Estimates for ideal, clean interfaces

Compound, Functional, Remark, Result
cubic YPt3 (100) on tetragonal tungsten disilicide (001), ML-predicted r2SCAN+rVV10, -, work of separation (WoS) 4.7 J/m2
cubic NiMnSb (110) on bcc tantalum (100), ML-predicted r2SCAN+rVV10, -, work of separation (WoS) 3.5 J/m2
bcc niobium (110) on cubic ScPtSb (110), ML-predicted r2SCAN+rVV10, this method failed a lab check: work of separation, work of separation (WoS) 3.4 J/m2
Pmmn Ag3Sn(001) on R-3m LiRhO2(10-14), ML-predicted r2SCAN+rVV10, this method failed a lab check: work of separation, work of separation (WoS) 1.5 J/m2
tetragonal dihafnium silicide (211) on tetragonal Zr3Te (110), ML-predicted r2SCAN+rVV10, -, work of separation (WoS) 3.7 J/m2
Fd-3m YPt2(110) on Pm-3m TbMg(110), ML-predicted r2SCAN+rVV10, -, work of separation (WoS) 3.1 J/m2
P21/c MoO2(100) on P3121 GaPO4(0001), ML-predicted r2SCAN+rVV10, this method failed a lab check: work of separation, work of separation (WoS) 2.1 J/m2
Pa-3 CuS2(100) on Pnma Cs2S(001), ML-predicted r2SCAN+rVV10, this method failed a lab check: work of separation, work of separation (WoS) 0.5 J/m2
tetragonal Ta2Ni (110) on tetragonal dihafnium silicide (101), ML-predicted r2SCAN+rVV10, -, work of separation (WoS) 4.6 J/m2
Fm-3m Al(110) on C2/m In2Ge2O7(111), ML-predicted r2SCAN+rVV10, this method failed a lab check: work of separation, work of separation (WoS) 2.7 J/m2
tetragonal lanthanum oxytelluride (101) on cubic gallium arsenide (111)A, ML-predicted r2SCAN+rVV10, -, work of separation (WoS) 0.9 J/m2
Pm-3m Ni3Ge(111) on Fd-3m LiZn(111), ML-predicted r2SCAN+rVV10, -, work of separation (WoS) 2.2 J/m2
CuAu (101)/strontium orthotitanate (001) interface, ML-predicted r2SCAN+rVV10, this method failed a lab check: a work of adhesion's change between two substrates, interfacial cleavage energy 0.9 J/m2
fcc copper (110) on orthorhombic zirconium monosilicide (111), ML-predicted r2SCAN+rVV10, -, work of separation (WoS) 2.9 J/m2
hexagonal sodium phosphide (0001) on cubic cadmium fluoride (111), ML-predicted r2SCAN+rVV10, -, work of separation (WoS) 0.8 J/m2
Pm-3m PrMg(100) on P63/mmc MnSb(10-10), ML-predicted r2SCAN+rVV10, -, work of separation (WoS) 2.1 J/m2
hexagonal titanium diboride (10-11) on orthorhombic Hf3AlN (001), ML-predicted r2SCAN+rVV10, -, work of separation (WoS) 3.7 J/m2
hexagonal aluminum diboride (10-12) on tetragonal InGaSb2 (112) [zincblende (110)], ML-predicted r2SCAN+rVV10, this method failed a lab check: work of separation, work of separation (WoS) 1.3 J/m2
P-6m2 MoC(11-20) on Pm-3m Ni3Si(110), ML-predicted r2SCAN+rVV10, -, work of separation (WoS) 4.6 J/m2
tetragonal yttrium tetraboride (100) on trigonal silver subfluoride (10-10), ML-predicted r2SCAN+rVV10, -, work of separation (WoS) 2.4 J/m2
orthorhombic SRO (010) on cubic LaRh2 (110), ML-predicted r2SCAN+rVV10, -, work of separation (WoS) 3.2 J/m2
rhombohedral cadmium chloride (0001) on cubic gallium phosphide (110), ML-predicted r2SCAN+rVV10, -, work of separation (WoS) 0.2 J/m2
orthorhombic chromium monoboride (010) on monoclinic CuAl (10-1), ML-predicted r2SCAN+rVV10, -, work of separation (WoS) 4.1 J/m2
ferroelectric orthorhombic zirconia (110) on orthorhombic scandium aluminate (100), ML-predicted r2SCAN+rVV10, -, work of separation (WoS) 2.5 J/m2